Machine-learning estimates, not calculations

Crystal  Symmetry  System  Method  Result
hafnon, HfSiO4  -  Mo on the Si sublattice paired with a single Lu atom replacing Si at nearest-neighbour distance  ML-predicted HSE06  binding energy with pair and constituents neutral 3.13 eV
ZrO2  P21/c  diffusing Al interstitials, q = +3, monoclinic  surrogate r2SCAN  migration energy 2.21 eV
corundum (Al2O3)  -  Cl_O-Li_Al pair  surrogate HSE06  binding energy in the neutral charge state 8.57 eV
zinc-blende ZnTe  -  vacancy-mediated Ti_Zn (V_Zn partner) in the -2 charge state  surrogate r2SCAN  kinetic barrier to long-range diffusion 1.54 eV